These calculated values have been blurred a little, so none is exact

baddeleyite-type HfO2, substitutional C on the O sublattice paired with Zr at a Hf site; approximate HSE06 (remark: C_O–Zr_Hf(+6) has rearranged away from the named sites; C_O–Zr_Hf(+6) may not be converged); thermodynamic +6/+4 level above the valence band: 1.96 eV